According to ML-r2SCAN meta-GGA, Si-Al-La-O-N glass (cation ratio Si:Al:La = 61:20:19, N/(N+O) = 0.14) (remark: a learned potential made the glass) has an energy of formation of -2.83 eV/atom.
At the ML-r2SCAN meta-GGA level, amorphous La77Al13Si10 oxide (remark: a learned potential made the glass) shows an energy of formation of -3.46 eV/atom.
According to ML-r2SCAN meta-GGA, LaSiYOx glass (La:Si:Y = 52:38:10) (remark: a learned potential made the glass) has an energy of formation of -3.47 eV/atom.
At the ML-r2SCAN meta-GGA level, Si-Mg-O-N glass (cation ratio Si:Mg = 81:19, N/(N+O) = 0.38) (remark: a learned potential made the glass) shows an energy of formation of -2.13 eV/atom.
According to ML-r2SCAN meta-GGA, Ta-Sc-O-N glass (cation ratio Ta:Sc = 58:42, N/(N+O) = 0.1) (remark: a learned potential made the glass) has an energy of formation of -2.90 eV/atom.
According to ML-r2SCAN+D3, amorphous Si28Se49Te23 (remark: a learned potential made the glass) has an energy of formation of -0.24 eV/atom.
According to ML-r2SCAN+D3, Ge–As–Te–Se glass (29 at.% Ge, 7 at.% As, 38 at.% Te and 26 at.% Se) (remark: a learned potential made the glass) has an energy of formation of -0.02 eV/atom.
At the ML-r2SCAN+D3 level, Ge–Si–Se glass (16 at.% Ge, 10 at.% Si and 74 at.% Se) (remark: a learned potential made the glass) shows an energy of formation of -0.19 eV/atom.
At the ML-r2SCAN+D3 level, Si–Sb–Te–Se glass (13 at.% Si, 24 at.% Sb, 24 at.% Te and 39 at.% Se) (remark: a learned potential made the glass) shows an energy of formation of -0.18 eV/atom.
According to ML-r2SCAN meta-GGA, amorphous S75Ti25 oxynitride with 29% N (remark: a learned potential made the glass) has an energy of formation of -1.74 eV/atom.
According to ML-r2SCAN meta-GGA, amorphous Ti57Sr29Sb14 oxide (remark: a learned potential made the glass) has an energy of formation of -2.93 eV/atom.
At the ML-r2SCAN meta-GGA level, amorphous Sb64La19Ti17 oxynitride with 20% N (remark: a learned potential made the glass) shows an energy of formation of -1.97 eV/atom.
According to ML-r2SCAN meta-GGA, AlSiScOx glass (Al:Si:Sc = 52:34:14) (remark: a learned potential made the glass) has an energy of formation of -3.12 eV/atom.
According to ML-r2SCAN meta-GGA, Si-Sc-Mg-Ti-O-N glass (cation ratio Si:Sc:Mg:Ti = 68:14:14:4, N/(N+O) = 0.14) (remark: a learned potential made the glass) has an energy of formation of -2.74 eV/atom.
According to ML-r2SCAN+D3, Ge–As–Te–Se glass (24 at.% Ge, 24 at.% As, 40 at.% Te and 12 at.% Se) (remark: a learned potential made the glass) has an energy of formation of 0.05 eV/atom.
At the ML-r2SCAN meta-GGA level, silicon lanthanum magnesium oxide glass (La/(Si+La+Mg) = 0.15, Mg/(Si+La+Mg) = 0.08) (remark: a learned potential made the glass) shows an energy of formation of -3.04 eV/atom.
According to ML-r2SCAN meta-GGA, SiTaScOx glass (Si:Ta:Sc = 74:22:4) (remark: a learned potential made the glass) has an energy of formation of -2.95 eV/atom.
At the ML-r2SCAN meta-GGA level, amorphous Si87Y13 oxynitride with 17% N (remark: a learned potential made the glass) shows an energy of formation of -2.64 eV/atom.
According to ML-r2SCAN meta-GGA, amorphous Sb52Y20Mg15Ti13 oxide (remark: a learned potential made the glass) has an energy of formation of -2.49 eV/atom.
According to ML-r2SCAN meta-GGA, Nb-Si-La-O-N glass (cation ratio Nb:Si:La = 44:36:20, N/(N+O) = 0.4) (remark: a learned potential made the glass) has an energy of formation of -2.22 eV/atom.
According to ML-r2SCAN+D3, Ga–Ge–Te–Se–S glass (12 at.% Ga, 42 at.% Ge, 8 at.% Te, 26 at.% Se and 12 at.% S) (remark: a learned potential made the glass) has an energy of formation of -0.17 eV/atom.
According to ML-r2SCAN+D3, As–Sb–Se glass (36 at.% As, 26 at.% Sb and 38 at.% Se) (remark: a learned potential made the glass) has an energy of formation of -0.02 eV/atom.
According to ML-r2SCAN meta-GGA, amorphous Al53Si40Y7 oxynitride with 6% N (remark: a learned potential made the glass) has an energy of formation of -2.95 eV/atom.
At the ML-r2SCAN+D3 level, Ge–Si–S glass (4 at.% Ge, 7 at.% Si and 89 at.% S) (remark: a learned potential made the glass) shows an energy of formation of -0.13 eV/atom.